Q: What does ML-r2SCANh give for Ca4P2O [I4/mmm]?
A: The average volume per atom is 22 Å³ per atom.

Task: estimate the ML-r²SCAN result for MoCo5Ni6 [C2/m].
Answer: DOS spin polarization at EF -51 %

Task: estimate the ML-r²SCAN result for Ti3N2P [P63/mmc].
Answer: total solar absorptance of an opaque surface 32 %

Task: estimate the ML-r²SCAN result for Sr(NO3)2 [P-1].
Answer: atomization energy per atom 4.4 eV per atom

Q: What does ML-r²SCAN give for Sr4Ti4CN7 [P-42m]?
A: The B/G is 2.2.

Q: What does ML-r²SCAN give for Na2LaNpO6 [Fm-3m]?
A: The density of states effective mass of holes is 8 m_0.

Task: estimate the ML-r2SCAN+rVV10 result for P21/c Ag2SiS3(001) on P42/mnm GeO2(100).
Answer: shortest nearest-neighbor distance across the interface 2.5 Å

Task: estimate the ML-r2SCAN+rVV10 result for BeO(11−20) (wurtzite type) with a Pb(111) overlayer (remark: this method failed a lab check).
Answer: work of adhesion (lesser of the work of separation and twice the metal surface energy) 0.32 J/m2